Estimates for ideal, clean interfaces

* Cu2CdSiSe4 (010) [Pmn21] deposited on RuSi (100) [P213]: ML-r2SCAN+rVV10 work of separation 1.25 J/m²
* Mn2Au (001) [I4/mmm] deposited on YSi2 (10-11) [P6/mmm]: ML-r2SCAN+rVV10 work of separation 2.59 J/m²
* I4/mmm Pt2Si(100) on Cmce LaOS(111): ML-r2SCAN+rVV10 (remark: this method failed a lab check: work of separation) work of separation 0.99 J/m²
* NdHg (110) [Pm-3m] deposited on Tm2O3 (110) [Ia-3]: ML-r2SCAN+rVV10 (remark: this method failed a lab check: work of separation) work of separation 2.3 J/m²
* Ca (110) [Fm-3m] deposited on ScAl3 (100) [Pm-3m]: ML-r2SCAN+rVV10 work of separation 1.7 J/m²
* C2/m TaAs2(20-1) on I4/mmm Na4OI2(001): ML-r2SCAN+rVV10 (remark: this method failed a lab check: work of separation) work of separation 0.32 J/m²
* P63/mmc Cd(10-11) on Fm-3m HoTe(100): ML-r2SCAN+rVV10 work of separation 1.06 J/m²
* TiN (100) [Fm-3m] deposited on BaTe2 (112) [I4/mcm]: ML-r2SCAN+rVV10 (remark: this method failed a lab check: work of separation) work of separation 0.75 J/m²
* FePt (100) [P4/mmm] deposited on NbGa3 (112) [I4/mmm]: ML-r2SCAN+rVV10 work of separation 3.75 J/m²
* LiGa (111) [Fd-3m] deposited on TiIr3 (110) [Pm-3m]: ML-r2SCAN+rVV10 work of separation 3.59 J/m²
* La (0001) [P63/mmc] deposited on PbTe (100) [Fm-3m]: ML-r2SCAN+rVV10 (remark: this method failed a lab check: work of separation) work of separation 1.62 J/m²
* YF3 (010) [Pnma] deposited on BN (0001) [P63/mmc]: ML-r2SCAN+rVV10 work of separation 0.27 J/m²